These calculated values have been blurred a little, so none is exact

| Formula | Symmetry | Case | Theory | Remark | Pairing energy for neutral pair from neutral constituents (energy cost of separating the pair) [eV] |
|---|---|---|---|---|---|
| tetragonal strontium titanium oxide | I4/mcm, tetragonal | O vacancy adjacent to the O vacancy | approximate HSE06 hybrid DFT | sensitive to the host's soft mode; the perfect host can distort, which the reference lacks; v_O–v_O(+4) may not be converged | -0.23 |